Machine-learning estimates, not calculations

ML-predicted r²SCAN+rVV10 gives Pd (111) on RhSi (001) (remark: this method has passed no lab check, and failed one on pairs that react) a reversible work per unit area to separate the interface into two free surfaces of 3.6 J m-2. ML-predicted r²SCAN+rVV10 predicts that a tetragonal Ti4O5 (001)/L12 Ni3Si (100) stack has a work per unit area to separate the interface into two free surfaces of 3.2 J m-2. ML-predicted r²SCAN+rVV10 predicts that a tetragonal AgInS2 (101)/tetragonal Ga2Te5 (100) stack has a work per unit area to separate the interface into two free surfaces of 0.4 J m-2. ML-predicted r²SCAN+rVV10 predicts that a tetragonal Cu2S (100)/tetragonal CuGaSe2 (110) stack has a work per unit area to separate the interface into two free surfaces of 0.5 J m-2. ML-predicted r²SCAN+rVV10 predicts that a rhombohedral Al4C3 (0001)/tetragonal SnO2 (101) stack has a work per unit area to separate the interface into two free surfaces of 1.7 J m-2. ML-predicted r²SCAN+rVV10 predicts that a TiSi2 (001) (Cmcm)/hexagonal VB2 (10-11) stack has a work per unit area to separate the interface into two free surfaces of 2.7 J m-2. ML-predicted r²SCAN+rVV10 gives an A15 Nb3Au (100)/orthorhombic GeAsSe (001) stack (remark: this method failed a lab check: work of separation) a work per unit area to separate the interface into two free surfaces of 2.6 J m-2. ML-predicted r²SCAN+rVV10 gives a kesterite-type Cu2ZnGeTe4 (100)/cubic TiCoSb (100) stack a work per unit area to separate the interface into two free surfaces of 1.5 J m-2. ML-predicted r²SCAN+rVV10 predicts that Ca(111) on Mo2B(101) (CuAl2 structure) (remark: this method has passed no lab check, and failed one on pairs that react) has a reversible work per unit area to separate the interface into two free surfaces of 2.5 J m-2. ML-predicted r²SCAN+rVV10 predicts that a B1 LuN (100)/tetragonal Sr3Ti2O7 (001) stack has a work per unit area to separate the interface into two free surfaces of 0.8 J m-2. ML-predicted r²SCAN+rVV10 gives a trigonal SrMg2Sb2 (0001)/cubic CaO (100) stack a work per unit area to separate the interface into two free surfaces of 0.8 J m-2. ML-predicted r²SCAN+rVV10 predicts that a hexagonal TiB2 (10-11)/hexagonal Ta3AlC2 (0001) stack has a work per unit area to separate the interface into two free surfaces of 4.8 J m-2. ML-predicted r²SCAN+rVV10 predicts that a rock-salt NbN (100)/hexagonal SrPd5 (10-10) stack has a work per unit area to separate the interface into two free surfaces of 2.8 J m-2. ML-predicted r²SCAN+rVV10 predicts that a L12 VRh3 (100)/hexagonal Re (10-10) stack has a work per unit area to separate the interface into two free surfaces of 5.8 J m-2. ML-predicted r²SCAN+rVV10 predicts that P63/mmc WS2(0001) on R-3 ZnGeO3(0001) has a work per unit area to separate the interface into two free surfaces of 0.4 J m-2. ML-predicted r²SCAN+rVV10 gives a trigonal Ge2Sb2Te5 (0001)/tetragonal SnO2 (101) stack a work per unit area to separate the interface into two free surfaces of 0.5 J m-2. ML-predicted r²SCAN+rVV10 gives a cubic LaRu2 (110)/cubic Si (110) stack (remark: this method failed a lab check: work of separation) a work per unit area to separate the interface into two free surfaces of 3.8 J m-2. ML-predicted r²SCAN+rVV10 predicts that Fm-3m NbN(100) on Pm-3m Sc3InN(110) has a work per unit area to separate the interface into two free surfaces of 1.9 J m-2. ML-predicted r²SCAN+rVV10 gives a bct In (110)/NaCl-type ThP (100) stack a work per unit area to separate the interface into two free surfaces of 1.1 J m-2. ML-predicted r²SCAN+rVV10 predicts that a cubic ScPtSb (100)/hexagonal CdSe (10-10) stack has a work per unit area to separate the interface into two free surfaces of 1 J m-2. ML-predicted r²SCAN+rVV10 predicts that a NaCl-type InTe (100)/hexagonal BaAg5 (10-10) stack has a work per unit area to separate the interface into two free surfaces of 1.3 J m-2. ML-predicted r²SCAN+rVV10 predicts that I4/mmm VNi3(001) on R-3m CdCN2(01-12) (remark: this method failed a lab check: work of separation) has a work per unit area to separate the interface into two free surfaces of 2 J m-2. ML-predicted r²SCAN+rVV10 gives a tetragonal Sn (110)/orthorhombic FeAl6 (100) stack a work per unit area to separate the interface into two free surfaces of 1.5 J m-2. ML-predicted r²SCAN+rVV10 predicts that Ce (001) on K-terminated KMgF3 (001) (remark: this method failed a lab check: a work of adhesion's change between two substrates) has a reversible work per unit area to separate the interface into two free surfaces of 0.5 J m-2. ML-predicted r²SCAN+rVV10 predicts that a tetragonal NbRu (111)/hexagonal NbB2 (10-11) stack has a work per unit area to separate the interface into two free surfaces of 4.2 J m-2. ML-predicted r²SCAN+rVV10 predicts that a hexagonal Pt2Si3 (0001)/orthorhombic Cr3C2 (001) stack has a work per unit area to separate the interface into two free surfaces of 3.8 J m-2. ML-predicted r²SCAN+rVV10 predicts that a cubic PtSn2 (110)/tetragonal CuInS2 (110) stack (remark: this method failed a lab check: work of separation) has a work per unit area to separate the interface into two free surfaces of 0.7 J m-2. ML-predicted r²SCAN+rVV10 predicts that Im-3m Li(110) on Fddd TiGe2(010) has a work per unit area to separate the interface into two free surfaces of 1.6 J m-2. ML-predicted r²SCAN+rVV10 predicts that a body-centered cubic K (100)/hexagonal Ho (0001) stack has a work per unit area to separate the interface into two free surfaces of 0.7 J m-2. ML-predicted r²SCAN+rVV10 gives a tetragonal V8N (100)/cubic AuZn (100) stack a work per unit area to separate the interface into two free surfaces of 3.7 J m-2. ML-predicted r²SCAN+rVV10 gives P63/mmc Ti2AlN(10-10) on Pm-3m SrMnO3(110) (remark: this method failed a lab check: work of separation) a work per unit area to separate the interface into two free surfaces of 2.4 J m-2. ML-predicted r²SCAN+rVV10 gives Cmcm CaSO4(001) on R-3m Cs2O(0001) a work per unit area to separate the interface into two free surfaces of 0.3 J m-2.